- SiP [Cmc21], Pb on P's site: ML-DFT-HSE06 (remark: further charges may be stable) (0/1-) thermodynamic transition level above the valence band edge 0.64 eV
- P-3m1 ZrSe2(0001)/Fd-3m Ge(110) interface: ML-r²SCAN+rVV10 with HSE06 band edges VBM of the film relative to the substrate -0.53 eV
- ZrGa2 contact on AlGaN2(0001): ML-r²SCAN with HSE06 band edges (remark: this method failed a lab check) n-type barrier height 1.57 eV
- V2B3 contact on AlGaN2(10-10): ML-r²SCAN with HSE06 band edges (remark: this method failed a lab check) n-type barrier height 1.80 eV
- tetragonal Bi2ClErO4 [P4/mmm, tetragonal], Ni_Bi, at the chemical potential limit most favorable to the defect: ML-r²SCAN with HSE06 band edges (remark: further charges may be stable) ΔHf (EF = E_VBM + Eg/2) 1.59 eV
- AlAs0.75Sb0.25/Al0.375Ga0.625As0.1875P0.8125, pseudomorphic on GaAs(001): ML-HSE06 with spin–orbit coupling (remark: this method failed a lab check) CBM of the second layer relative to the first layer -0.01 eV
- solid solution of rhenium in copper at a temperature of 450 K: ML-DFT-r2SCAN segregation free energy at grain boundaries (ΔF_seg) -0.27 eV
- I41/amd Mo2N(001) on P3121 B2O3(01-11): ML-r²SCAN+rVV10 with HSE06 band edges (remark: this method failed a lab check) n-type barrier height 2.86 eV